Estimates for ideal, clean interfaces

Compound  Theory  Remark  Interface separation energy [J/m2]
NbAs(001)/ZrN(100)  surrogate r2SCAN+rVV10  -  2.71
hexagonal Co(0001)/RuTe2(111)  surrogate r2SCAN+rVV10  this method failed a lab check: work of separation  2.05
trigonal GeO2(10-10)/ZnPtF6(01-12)  surrogate r2SCAN+rVV10  -  1.7
Y2BiO2(001)/Ti5Si3(10-10)  surrogate r2SCAN+rVV10  -  2.52
LaRu2(110)/V3B4(001)  surrogate r2SCAN+rVV10  -  4.81
Cu3Au(111)/Hf(0001)  surrogate r2SCAN+rVV10  -  3.96
PrCd(100)/BaAl2O4(0001)  surrogate r2SCAN+rVV10  this method failed a lab check: work of separation  1.81
Nb3Te(110)/ZnSe2(110)  surrogate r2SCAN+rVV10  this method failed a lab check: work of separation  3.69
PbTi3O7(100)/cubic CdSe(110)  surrogate r2SCAN+rVV10  -  0.41
Cmcm La3TaO7(110) on R-3m KLaO2(0001)  surrogate r2SCAN+rVV10  -  0.52
NbSb2(10-1)/Au(100)  surrogate r2SCAN+rVV10  -  1.55
YPt3(100)/FePt(101)  surrogate r2SCAN+rVV10  -  3.39
NbSe2(0001)/Ni3P(110)  surrogate r2SCAN+rVV10  -  1.38
MgAg(111)/TaIr3(110)  surrogate r2SCAN+rVV10  -  3.97
Nb(110)/SbI3(0001)  surrogate r2SCAN+rVV10  this method failed a lab check: work of separation  1.76
Pt2Si(101)/tetragonal GeO2(100)  surrogate r2SCAN+rVV10  this method failed a lab check: work of separation  0.48
Pm-3m HoHg(110) on P42/nmc HfO2(100)  surrogate r2SCAN+rVV10  this method failed a lab check: work of separation  2.39
Ni(100)/CuInTe2(110)  surrogate r2SCAN+rVV10  this method failed a lab check: work of separation  1.98
P63/mmc YCuO2(11-20) on F-43m InP(100)  surrogate r2SCAN+rVV10  -  1.26
P63/mmc Zr2InN(0001) on Pnnm FeP2(010)  surrogate r2SCAN+rVV10  this method failed a lab check: work of separation  3.87
ScGe(010)/Pd20Te7(01-12)  surrogate r2SCAN+rVV10  -  2.56
Fm-3m ThN(111) on P63/mmc CaIn2P2(0001)  surrogate r2SCAN+rVV10  this method failed a lab check: work of separation  2.02
LaRu2(110)/La4O4Se3(110)  surrogate r2SCAN+rVV10  this method failed a lab check: work of separation  2.39
TiSi2(001) [Cmcm]/AgInS2(110)  surrogate r2SCAN+rVV10  this method failed a lab check: work of separation  1.36